Estimates, from a fitted model

For each compound: ML-estimated enthalpy of formation from the elements [eV/atom]; ML-estimated Debye temperature [K]; ML-estimated atomic volume [Å³]; ML-estimated melting point T_m [K]
tellurium dichloride, -0.51 150 29.7 481
Na2AsI3Cl8Au2, -0.8 120 30.1 435
Sn3La5, -0.79 200 33.4 1856
GdSc7O12 (I212121), -3.9 620 12.15 2506
OsIn3, -0.09 260 22.4 1273
Os2Cd2ScEr, -0.33 240 19.23 1614
BiLi2S3, -0.9 250 20.3 1024
Mo3SrBr14, -0.9 130 30.6 627